{"formula": "Bi1 O6 Sr2 V1(112) slab", "sg": "I4/m", "xc": "ML-r2SCAN", "predicted surface bandgap Eg [eV]": 1.7}
{"formula": "N1 Nb1 O7 Rb4 Sr2 Zr1(32-2) slab", "sg": "P1", "xc": "ML-r²SCAN+rVV10", "predicted surface bandgap Eg [eV]": 1.8}
{"formula": "Er2CeS5", "sg": "Pnma", "case": "(001) surface", "xc": "ML-r2SCAN", "remark": "4f levels left out", "predicted surface bandgap Eg [eV]": 0.9}
{"formula": "Cu1 Eu1 O6 Se2(010) slab", "sg": "C2/c", "xc": "ML-r2SCAN", "predicted surface bandgap Eg [eV]": 0.1}